- CaLaPt5As2 [P4/mmm, tetragonal]: ML-r2SCAN elastic constant C12 95 GPa
- MnTiTe2 [P-3m1]: ML-r²SCAN+rVV10 elastic constant C12 39 GPa
- Ta2PtS6 [C2/m, monoclinic]: ML-r²SCAN+rVV10 elastic constant C12 16 GPa
- IrRu2Ga3 [Cmmm]: ML-r2SCAN elastic constant C12 159 GPa
- Sn3As4Ru6Pt6 [P4/nmm, tetragonal]: ML-r2SCAN elastic constant C12 153 GPa
- SbLi2GaF8 [Cmmm]: ML-r²SCAN+U elastic constant C12 27 GPa
- ZnSiP2 [P-4m2, tetragonal]: ML-r2SCAN elastic constant C12 27 GPa
- ScIn3 [Fm-3m, cubic]: ML-r2SCAN elastic constant C12 49 GPa
- Ba3Ga6NiAu3Se2 [F222, orthorhombic]: ML-r2SCAN elastic constant C12 40 GPa
- Ag3Zn7 [C2/m, monoclinic]: ML-r2SCAN elastic constant C12 92 GPa
- SbCrO3 [R3c, rhombohedral]: ML-r²SCAN+U elastic constant C12 104 GPa
- AgGaSnS3 [P-1, triclinic]: ML-r2SCAN elastic constant C12 18 GPa
- NH4ReO4 [P2_13, cubic]: ML-r²SCAN+rVV10 elastic constant C12 17 GPa
- C10H10Rb2O8Se2 [P2_1/c, monoclinic]: ML-r²SCAN+rVV10 elastic constant C12 13 GPa
- NH4MoBP2O8(OH) [P2_1/c, monoclinic]: ML-r²SCAN+U elastic constant C12 26 GPa
- Ra3CP2 [P6_3/mmc, hexagonal]: ML-r2SCAN elastic constant C12 25 GPa
- CaV2GaGe [I4mm, tetragonal]: ML-r2SCAN elastic constant C12 53 GPa
- Y4LuN2O5 [Cmcm, orthorhombic]: ML-r2SCAN elastic constant C12 95 GPa
- Ag2Fe2ZrO5 [P1, triclinic]: ML-r²SCAN+U elastic constant C12 101 GPa
- RbVP2O7 [I-42m, tetragonal]: ML-r²SCAN+U elastic constant C12 48 GPa
- GaSi [I41/a]: ML-r2SCAN elastic constant C12 49 GPa
- Sc2TaNb3Se12 [P-1, triclinic]: ML-r²SCAN+rVV10 elastic constant C12 17 GPa
- BaTiPd6 [Pmm2, orthorhombic]: ML-r2SCAN elastic constant C12 84 GPa
- FeSn2Ge [Cmce]: ML-r2SCAN elastic constant C12 37 GPa
- Cs3KSr3HgCl12 [Pm-3m, cubic]: ML-r²SCAN+rVV10 elastic constant C12 10 GPa
- PuGa4Pd7Au4 [R-3m, rhombohedral]: ML-r2SCAN elastic constant C12 119 GPa
- HfTiMnSiO4 [P4mm, tetragonal]: ML-r2SCAN elastic constant C12 118 GPa
- Ti4IrCu [P-6m2, hexagonal]: ML-r2SCAN elastic constant C12 124 GPa
- Ge12H8I2FeO4S8 [P-1, triclinic]: ML-r²SCAN+rVV10 elastic constant C12 10 GPa
- B2InO6 [P-31m, trigonal]: ML-r²SCAN+U elastic constant C12 131 GPa
- La2Co2GeN [Immm, orthorhombic]: ML-r2SCAN elastic constant C12 76 GPa
- Hf6Mg6AuCN6 [Fmmm, orthorhombic]: ML-r2SCAN elastic constant C12 83 GPa